Estimates from a network trained on simulations for possibly hypothetical materials:

ML-r2SCAN predicts that hexagonal KLaF4 in P-6 has a bulk modulus of 66 GPa.
ML-HSE06 predicts that the (10-14) surface of LiBiF6 in R-3 (from the bulk band edges) has a valence band maximum below the vacuum level of 12.06 eV.
ML-HSE06 predicts that Li23CuTa8O32 in Cm has an E_f of -2.50 eV per atom.
ML-r2SCAN+rVV10 with HSE06 band edges gives monolayer SnS2 on Cu3Au(111) (remark: this method failed a lab check) a barrier height ΦBn of 0.18 eV.
ML-r2SCAN+rVV10 predicts that glassy Hf0.91Sc0.09OxNy (N/(N+O) = 0.47) (remark: a learned potential made the glass) has a tensile modulus of 164 GPa.
ML-r2SCAN+rVV10 with HSE06 band edges gives the BN(0001) [P6_3/mmc]/Cu3PSe4(010) [Pmn2_1] heterointerface a valence band offset of the film with respect to the substrate of -1.38 eV.
ML-r2SCAN gives the (130) surface of SrAg10Al2 in Immm a surface formation energy of 0.94 J/m^2.
ML-r2SCAN gives LaGe on AlP(001) an energy per unit interface area of -0.07 J/m^2.
ML-r2SCAN predicts that an amorphous SiO2/HfO2 stack with an oxide layer whose cations are 75% tin and 25% tantalum (remark: a learned potential made the glass; this method failed a lab check; the HfO2 is largely crystalline) has a shift in threshold voltage of -0.092 V.
an ML model of the study of a defect (r2SCAN, against HSE06's band edges) predicts that a Cu-for-Mg substitution in Mg3CaS4 in I4/mmm (remark: further charges may be stable) has a formation energy of the defect with the Fermi level at mid-gap, under growth conditions that favour it of 0.51 eV.
ML-r2SCAN gives CaWO4(121) surface in P2/c (from the bulk band edges) a valence band maximum below the vacuum level of 7.84 eV.
ML-r2SCAN predicts that ZrZnP2PbO9 in C2/m has a direction-averaged phonon thermal conductivity of the isotopically pure crystal at 300 K from the Boltzmann transport equation with r2SCAN of 1.26 W m⁻¹ K⁻¹.